Crystal & Symmetry & Functional & Result \\
\hline
Hf$_2$NiS$_4$ & Cm, #8 & ML-r2SCAN & vibrational free energy at 298 K -3 meV/atom \\
K2SrThSe4 & P2/m & ML-HSE06 & estimated E$_g$^dir 2.81 eV \\
YbEr$_2$S$_4$ & Pnma, #62 & ML-r2SCAN & stiffness matrix element C$_{13}$ 46 GPa \\
ordered Ba$_{0.5}$Sr$_{0.3}$Ca$_{0.2}$HfO$_3$ & P4/nmm, #129 & ML-r²SCAN with spin–orbit coupling & bandgap (r2SCAN, SOC included) 4.07 eV \\
Pt$_8$PdSn$_3$K$_2$ & R3m, #160 & ML-r2SCAN & N(E$_F$) 0.448 per eV per atom \\
BiHf$_2$La$_6$As$_3$P$_3$ & P-3m1, #164 & ML-r2SCAN & interband contribution to ε$_2$ at 1 eV 10.1 \\
Ga$_3$ScPd & P2$_1$/m, #11 & ML-r2SCAN & interband contribution to ε$_2$ at 3 eV 16.8 \\
Y2FePt3Sn4 & Immm & ML-r2SCAN & minimum plasma frequency 1.83 eV \\